## Sc8SeP3S3 (R-3m)
ML-r2SCAN results
imaginary dielectric function ε_2(633 nm): 6.2

## ZrNi6Al (P4/mmm)
ML-r2SCAN results
imaginary dielectric function ε_2(633 nm): 33.0

## Ba5In3Ga2Ag (P-6m2)
ML-r2SCAN results
imaginary dielectric function ε_2(633 nm): 17.6

## Rh2Pd4Zn5 (Fmmm)
ML-r2SCAN results
imaginary dielectric function ε_2(633 nm): 18.9

## Ca2ZnAl (P4/mmm)
ML-r2SCAN results
imaginary dielectric function ε_2(633 nm): 13.0

## BaAgPd4 (Cmcm)
ML-r2SCAN results
imaginary dielectric function ε_2(633 nm): 16.7

## Nb2CrNi7B2Ir (P-6m2)
ML-r2SCAN results
imaginary dielectric function ε_2(633 nm): 32.0

## LaPdSn2 (Cmcm)
ML-r2SCAN results
imaginary dielectric function ε_2(633 nm): 17.2

## TiZr3Ge2C2 (P3m1)
ML-r2SCAN results
imaginary dielectric function ε_2(633 nm): 18.9

## Al3Co4Pd5Au (P4/mmm)
ML-r2SCAN results
imaginary dielectric function ε_2(633 nm): 20.5

## SrLa7Hf3 (Cm)
ML-r2SCAN results
imaginary dielectric function ε_2(633 nm): 23.8

## Hf4Fe5Al (P4/mmm)
ML-r2SCAN results
imaginary dielectric function ε_2(633 nm): 22.2